Estimated by a model fitted to DFT

formula; functional; remark; work of interfacial separation [J/m^2]
Fm-3m Cu (111) on a P42/m PdS (101) substrate; surrogate r2SCAN+rVV10; this method failed a lab check: work of separation; 1.91
P63/mmc V2GaC (0001) on a P63/mmc ZrNi3 (10-10) substrate; surrogate r2SCAN+rVV10; -; 5.2
Pa-3 PdAs2 (111) on a Fm-3m Rb2O (111) substrate; surrogate r2SCAN+rVV10; this method failed a lab check: work of separation; 0.87
Fm-3m Pt (110) on a P63mc CdSe (10-10) substrate; surrogate r2SCAN+rVV10; this method failed a lab check: work of separation; 1.8
P-3m1 BaMg2Sb2 (0001) on a F-43m LiZnN (110) substrate; surrogate r2SCAN+rVV10; -; 1.14
I-4 Zr3Te(110) on Pnnm FeAs2(010); surrogate r2SCAN+rVV10; this method failed a lab check: work of separation; 3.23
F-43m InP (110) on a R-3m TlBiS2 (10-14) substrate; surrogate r2SCAN+rVV10; -; 0.83
I4/mmm Cs2HgO2 (110) on a Fm-3m SrSe (100) substrate; surrogate r2SCAN+rVV10; -; 0.53
Fd-3m YIr2(111) on Pmmn Cu3Ge(100); surrogate r2SCAN+rVV10; -; 3.26
Cmcm ScGe2 (001) on a P42/mnm ZnF2 (100) substrate; surrogate r2SCAN+rVV10; this method failed a lab check: work of separation; 1.41
P63/mmc Er (0001) on a Pnma BaBr2 (001) substrate; surrogate r2SCAN+rVV10; this method failed a lab check: work of separation; 0.74
C2/m Pt3Si (110) on a P63/mmc Ti3AlC2 (0001) substrate; surrogate r2SCAN+rVV10; -; 5.57
I4/mcm Hf2Si (211) on an Im-3m Na (110) substrate; surrogate r2SCAN+rVV10; -; 1.16
P63/mmc ZrNi3 (10-11) on a P63/mmc Zr (10-10) substrate; surrogate r2SCAN+rVV10; -; 4.93
P-4m2 InGaAs2 (100) [zincblende (110)] on an I-4 ZnIn2Te4 (100) substrate; surrogate r2SCAN+rVV10; -; 0.52
Cmcm CrB (010) on a F-43m BP (110) substrate; surrogate r2SCAN+rVV10; this method failed a lab check: work of separation; 3.19
Pca21 ZrO2 (100) on a Pbca HfO2 (010) substrate; surrogate r2SCAN+rVV10; -; 3.62
P63mc MoN(10-10) on Ibam SiS2(010); surrogate r2SCAN+rVV10; this method failed a lab check: work of separation; 0.32
P6/mmm AlB2 (0001) on a F-43m BN (110) substrate; surrogate r2SCAN+rVV10; this method failed a lab check: work of separation; 1.51
F-43m LiZnP (110) on a F-43m BAs (110) substrate; surrogate r2SCAN+rVV10; -; 0.93
R-3m RbLaSe2 (0001) on a C2/m In2Ge2O7 (010) substrate; surrogate r2SCAN+rVV10; -; 0.59
Fd-3m Ge(110) on P42/mnm GeO2(101); surrogate r2SCAN+rVV10; -; 1.47
Fd-3m C (110) on a F-43m LuNiSb (110) substrate; surrogate r2SCAN+rVV10; -; 3.16
Fm-3m TaN (100) on a P4/nmm SmSF (001) substrate; surrogate r2SCAN+rVV10; this method failed a lab check: work of separation; 1.37